Estimates from a network trained on simulations for materials that may not exist (not first-principles results).

ML-HSE06+SOC run on AlGaAs (18.75% Al)/Al0.9375Ga0.0625As0.625Sb0.375 interface, coherently strained to (001)-oriented GaP (remark: this method failed a lab check) finished: valence band offset ΔEv (positive if lower in Al0.9375Ga0.0625As0.625Sb0.375) = -0.28 eV
ML-RPBE run on hexagonal CeRhCd (#189), (11-21) surface finished: energy of hydrogen adsorption with the revised Perdew–Burke–Ernzerhof (RPBE) functional = -0.38 eV
ML-r2SCAN+rVV10 run on triclinic BeSb2F12 (#1) finished: hole effective mass = 27.0 m_0
ML-r²SCAN run on tetragonal Te2FeAlPO3 (#129), Al–Te exchange defect, charge: 0 finished: site-exchange energy for two neighboring atoms = 5.79 eV